However they are worded, all statements below give machine-learned estimates of the named method's results, not calculations or measurements. Some random noise has been added.

Method: ML-predicted HSE06 hybrid DFT; property: binding energy (positive if they attract) (between neutral defects); structure: the Pd_Cu–Si_Cu pair in cuprite Cu2O; value: 2.4 eV.
The ML-predicted HSE06 hybrid DFT functional places the pair binding energy for neutral pair from neutral constituents (> 0 is attractive) for the As_Cu-Ni_Cu associate in cuprous oxide (No. 224) at about 1.3 eV.
Question: For the (O_i + Pt_i) complex in InGaZnO4 (P2/m, ordered alloy structure), what is the Eb (neutral defects, energy cost of separating the pair) in ML-predicted HSE06 hybrid DFT? Answer: 2.4 eV.
When a vacancy of B next to interstitial Ta in h-BN (P63/mmc) is treated with ML-predicted HSE06 hybrid DFT, the association energy for neutral pair from neutral constituents (> 0 is attractive) is 8.7 eV.
[ML-predicted HSE06 hybrid DFT] The binding energy (isolated defects minus complex) for neutral pair from neutral constituents for the (O_i + W_i) complex in wurtzite BeO (P63mc, #186) is 6.0 eV.
With ML-predicted HSE06 hybrid DFT, the binding energy (positive if they attract) (between neutral defects) for a defect pair of ruthenium substituting for molybdenum and a palladium interstitial defect (Ru_Mo–Pdᵢ) in molybdenite (MoS₂) (P6₃/mmc, #194) is 0.7 eV.
Note on a Fe–Sc defect pair ($\mathrm{Fe_{Ge}}$–$\mathrm{Sc_{i}}$) in α-quartz GeO$_{2}$: complex binding energy (positive = bound) for neutral pair from neutral constituents with ML-predicted HSE06 hybrid DFT is 5.46 eV.
